These notes report only estimates from a machine-learned model of what the named methods would give, not calculations or measurements. Some random noise has been added.

Property: separation energy per unit area (after relaxation, impurity kept on the side that minimizes the energy); system: the Ag(111)-on-rhenium diboride-type ReB2(11-20) interface carrying a sheet density of 4.7e14 C atoms per cm² (remark: this method has passed no lab check, and failed one on pairs that react); ML-estimated r2SCAN+rVV10 value: 2.00 J/m2.
Turning to an interstitial Ti atom and a single N atom replacing O side by side in hafnon, HfSiO4, the ML-estimated HSE06 pair stabilization energy (energy saved by combining two neutral defects into a neutral complex) amounts to 5.12 eV.
ML-estimated HSE06 predicts the defect-defect binding energy for the S_i defect in the first coordination shell of one Cr atom in an interstitial position in SiGe, ordered as zinc blende (the real alloy is random) (remark: all defects neutral) to be 1.1 eV.
For the nearest-neighbour pair of one Cd atom in place of a host Y atom and H on the O sublattice in bixbyite Y2O3, the ML-estimated HSE06 neutral-pair binding energy is 1.43 eV.
Based on ML-estimated HSE06, the defect-pair binding energy for silicon with an extra Ti atom between lattice sites sitting right next to a substitutional Sr atom (remark: all defects neutral) is estimated at about 2.8 eV.
Our ML-estimated HSE06 estimate of the sequential binding energy (energy with which the preformed neutral cluster holds one further neutral interstitial) for an extra Cl atom between lattice sites held at a vacancy decorated with two Be on adjacent substitutional sites in Ge is 4.43 eV.
For the full dissociation energy (cost of separating the cluster into a vacancy and individual dopants, all neutral) for the dopant-decorated vacancy ZnAs2V in germanium, the ML-estimated HSE06 value is 4.2 eV.
We report the ML-estimated HSE06 pair binding strength (energy by which the neutral pair lies below its separate neutral constituents) for C (Fd-3m) with a substitutional Li atom sitting right next to an interstitial Ti atom as 10.9 eV.
We consider interstitial Na at the Si(001) face beneath a layer of Hf3Si2 (U3Si2 type) (remark: an idealized interface), for which the ML-estimated r2SCAN segregation energy (final minus initial energy as the dopant leaves the semiconductor interior for the best interface site) is -1.4 eV.
Method: ML-estimated r2SCAN; property: relaxed work of separation (cost per unit area of detaching the film, with the impurity on the more favourable face); structure: a layer of Rh(111) on a substrate of Li2O(111) (antifluorite structure) with an amount of S equivalent to 0.46 ML sandwiched between them (remark: not checked against measurements); value: 0.24 J/m2.
System: P on a host lattice site at an interface site in the Cd/Si(111) stack (remark: an idealized interface); functional: ML-estimated r2SCAN; energy of segregation (dopant at the optimal interface site minus dopant in the semiconductor): -0.9 eV.
According to ML-estimated HSE06, the pair binding energy (neutral charge states, negative if unbound) for a complex of a vacancy on the Ge sublattice and Zn substituting for Ge at nearest-neighbour separation in quartz-type GeO2 equals 3.7 eV.
Method: ML-estimated r2SCAN+rVV10; property: separation energy per unit area (after relaxation, impurity kept on the side that minimizes the energy); structure: Al-ended 211 MAX-type Ti2AlC(0001) covered first with O at a coverage of 0.44 ML and then with Zn(0001) (remark: this method has passed no lab check, and failed one on pairs that react); value: about 0.7 J/m².
